Approximate values from a learned model for materials that may not exist

Q: What does ML-r²SCAN give for a dilute W solute in Zn in Fm-3m?
A: The ΔH_sol (elemental solute reference) is 2.3 eV.

Task: estimate the ML-r²SCAN result for dilute-limit Ru incorporation in Mg (magnesium) in Fm-3m, cubic.
Answer: ΔH_sol (elemental solute reference) 0.1 eV